Estimates for ideal, clean interfaces

Crystal & Theory & Remark & Work of separation [J/m²] \\
\hline
Pm-3m Fe4N(110) on R-3m Sb2Te3(0001) & ML-estimated r2SCAN+rVV10 & this method failed a lab check: work of separation & 1.78 \\
Fd-3m YNi2(100) on P42/mmc PtS(112) & ML-estimated r2SCAN+rVV10 & this method failed a lab check: work of separation & 4.12 \\